compound; symmetry; case; theory; remark; result
InSb/AlAs0.0625Sb0.9375 heterojunction on InAs0.6875P0.3125(110); -; -; ML-HSE06+SOC; this method failed a lab check; conduction band offset of AlAs0.0625Sb0.9375 with respect to InSb 0.58 eV
PtSn2(111)/NaCl(100) interface, lattice match 2; -; -; ML-r2SCAN+rVV10 with HSE06 band edges; this method failed a lab check; electron Schottky barrier 2.97 eV
Ca4Sb2O; I4/mmm; Ca–Sb antisite pair, charge: 0; ML-r2SCAN+rVV10; -; formation energy of a pair of neighbouring anti-site defects 8.31 eV
Ag3NiNbO5; P1; niobium vacancy diffusion, ion charge: 3, path: the easiest; ML-HSE06 on a learned potential's paths; -; migration energy ΔEm 2.07 eV
CuHg2NiO4; P2/c; Hg on Ni's site; ML-r2SCAN with HSE06 band edges; further charges may be stable; (1+/0) charge transition level above the VBM 0.49 eV
a-ScO1.186N0.209; -; -; ML-r2SCAN with HSE06's shift; "a learned potential made the glass; this method failed a lab check"; estimated Tauc optical gap 3.97 eV
Y4Sn5Si2; Pmm2; (112) facet; ML-r2SCAN; -; surface energy γ 0.76 J m⁻²
Ba2Ge; Pnma; interstitial H; ML-HSE06; further charges may be stable; (1+/0) charge transition level above the VBM 0.28 eV
amorphous Al78Ni22 oxynitride with 13% N; -; -; ML-r2SCAN+rVV10; a learned potential made the glass; tensile modulus 159 GPa
amorphous 70.1TiO2–24La2O3–5.8Ta2O5 (mol%); -; -; ML-r2SCAN+rVV10; a learned potential made the glass; tensile modulus 99 GPa
KRb2C2SeO6F3; P2_1/m; -; ML-r2SCAN+rVV10; -; incompressibility 21.9 GPa
CaSO3; P2_1/c; Ca–S antisite pair, charge: 0; ML-r2SCAN; -; formation energy of a pair of neighbouring anti-site defects 4.66 eV